Values estimated by a neural network for materials that may not exist (not simulated directly)

Formula, Space group, System, Functional, Remark, Result
titanyl sulfate, C2/c, -, ML-r2SCAN, -, hole mass 3.6 m_e
stack of two Nb₂NiSe₆ monolayers, -, -, ML-r2SCAN+rVV10, this method failed a lab check, work of separation 0.347 J/m²
Li2MgSnSe4, I-4, -, ML-r2SCAN, -, electronic permittivity by r2SCAN 4.90
Fe₂Th₃Si₃, Cmcm, "neutral iron monovacancy (V(Fe)), Fe-rich", ML-r2SCAN, -, defect formation energy 0.83 eV
Sn₂GeO₆ (110) surface, P4₂/mnm, -, ML-r2SCAN, -, ionization potential 7.72 eV
Cu₂Al₂Co₄O₁₁, C2/c, at 300 K, ML-r2SCAN, -, isotopically pure lattice thermal conductivity 21.2 W/(m K)
Pt₈Ni (301) surface, I4/mmm, -, ML-r2SCAN, -, adsorption energy of NH3 by r2SCAN -1.22 eV
ordered IrSn₀.₇₅Ge₀.₂₅, Pm, -, ML-r2SCAN, -, shear modulus 57 GPa